Machine-learning estimates, not calculations

{"formula": "Y4C5(110) (Pbam) covered by ZrGe(010) (Pnma)", "xc": "surrogate r2SCAN+rVV10", "ideal work of separation (W_sep) [J m⁻²]": 2.2}
{"formula": "Pa(101) (I4/mmm) covered by Co(111) (Fm-3m)", "xc": "surrogate r2SCAN+rVV10", "ideal work of separation (W_sep) [J m⁻²]": 5.1}
{"formula": "P4/nmm TaMoN(001) on Fd-3m TiW(111) [bcc (111)]", "xc": "surrogate r2SCAN+rVV10", "ideal work of separation (W_sep) [J m⁻²]": 3.4}
{"formula": "Ar(111) (Fm-3m) covered by WN(0001) (P-6m2)", "xc": "surrogate r2SCAN+rVV10", "remark": "this method failed a lab check: work of separation", "ideal work of separation (W_sep) [J m⁻²]": 0.4}
{"formula": "TiRu(111) (Pm-3m) covered by TmTl(100) (Pm-3m)", "xc": "surrogate r2SCAN+rVV10", "ideal work of separation (W_sep) [J m⁻²]": 3.8}
{"formula": "ZrIr3(111) (Pm-3m) covered by MnPt(101) (P4/mmm)", "xc": "surrogate r2SCAN+rVV10", "ideal work of separation (W_sep) [J m⁻²]": 4.7}
{"formula": "Nb3S4(10-10) (P6_3/m) covered by Rh2P(110) (Fm-3m)", "xc": "surrogate r2SCAN+rVV10", "ideal work of separation (W_sep) [J m⁻²]": 1.9}
{"formula": "Au(111) (Fm-3m) covered by In(110) (I4/mmm)", "xc": "surrogate r2SCAN+rVV10", "ideal work of separation (W_sep) [J m⁻²]": 1.8}
{"formula": "W5Si3(101) (I4/mcm) covered by VIr3(111) (Pm-3m)", "xc": "surrogate r2SCAN+rVV10", "ideal work of separation (W_sep) [J m⁻²]": 5.1}
{"formula": "P-3m1 TiSe2(0001) on P4/nmm BaHCl(001)", "xc": "surrogate r2SCAN+rVV10", "remark": "this method failed a lab check: work of separation", "ideal work of separation (W_sep) [J m⁻²]": 0.3}
{"formula": "LiF(100) (Fm-3m) covered by TaB(111) (Cmcm)", "xc": "surrogate r2SCAN+rVV10", "remark": "this method failed a lab check: work of separation", "ideal work of separation (W_sep) [J m⁻²]": 0.7}
{"formula": "Ni(001) on top of antifluorite-type Na2O(110)", "xc": "surrogate r2SCAN+rVV10", "remark": "this method failed a lab check: a work of adhesion's change between two substrates", "separation work [J m⁻²]": 1.4}
{"formula": "CuInO2(11-20) (R-3m) covered by Ta2AlC(0001) (P6_3/mmc)", "xc": "surrogate r2SCAN+rVV10", "remark": "this method failed a lab check: work of separation", "ideal work of separation (W_sep) [J m⁻²]": 3.5}
{"formula": "Ta(110) (Im-3m) covered by TbMg(110) (Pm-3m)", "xc": "surrogate r2SCAN+rVV10", "ideal work of separation (W_sep) [J m⁻²]": 2.8}
{"formula": "PrN(100) (Fm-3m) covered by MgAg(100) (Pm-3m)", "xc": "surrogate r2SCAN+rVV10", "remark": "this method failed a lab check: work of separation", "ideal work of separation (W_sep) [J m⁻²]": 1.1}
{"formula": "TiAl(101) on top of orthorhombic perovskite-type YAlO3(010)", "xc": "surrogate r2SCAN+rVV10", "remark": "this method failed a lab check: a work of adhesion's change between two substrates", "separation work [J m⁻²]": 2.6}